Estimated by a model fitted to DFT

compound, space group, system, theory, result
diamond, -, empty C lattice site immediately neighbouring Ge occupying one C site, ML-predicted HSE06, complex binding energy for total charge +1 5.86 eV
silicon, -, H_i-Si_i complex, estimated HSE06, binding energy (positive if they attract) (between neutral defects) 2.33 eV
periclase (MgO), -, Ti on Mg's site next to interstitial Ni, ML-HSE06, binding energy (positive if they attract) (Ti_Mg(0) + Ni_i(0) + e⁻ → Ti_Mg–Ni_i(-1)) 0.68 eV
"In0.5Ga0.5As, with In and Ga in alternate (001) planes (the real alloy is mostly random)", -, first-neighbour pair formed by Al on the In sublattice and an extra H atom between lattice sites, ML-predicted HSE06, binding energy evaluated at the conduction band's bottom 0.07 eV
tetragonal SrTiO3, I4/mcm, Li on Sr's site next to Y on Sr's site, estimated HSE06, binding energy for all-neutral constituents 2.97 eV
zinc-blende SiGe, F-43m, "complex of carbon in place of one germanium atom and the germanium vacancy, an ordered alloy", estimated HSE06, binding energy (positive if they attract) (Fermi level at the valence band's top) 0.19 eV
monoclinic HfO2, -, Fe-on-Hf substitution and a single Al atom replacing Hf on neighbouring sites, estimated HSE06, binding energy (positive if they attract) (Al_Hf(0) + Fe_Hf(+1) → Al_Hf–Fe_Hf(+1)) 0.55 eV
2H-MoS2, P63/mmc, nearest-neighbour configuration of Te on the S sublattice and F at an interstitial site, ML-estimated HSE06, energy gain upon Te_S(0) + F_i(-1) + h⁺ → Te_S–F_i(0) 0.19 eV
4H-SiC, P63mc, S on C's site next to Se on Si's site, ML-HSE06, complex binding energy with E_F at the valence band's top -2.37 eV
β-Ga2O3, -, interstitial F next to interstitial Li, estimated HSE06, binding energy (positive if they attract) (Fermi level at the host's own trapped hole's level) 0.03 eV
wurtzite ZnO, -, single Fe interstitial paired with an empty O lattice site at nearest-neighbour distance, ML-predicted HSE06, charge-neutral pair binding energy 0.55 eV
HfZrO4, Pc, "Na on Hf's site next to Y on Hf's site, an ordered alloy", ML-predicted HSE06, binding energy (positive if they attract) (Fermi level at mid-gap) -0.43 eV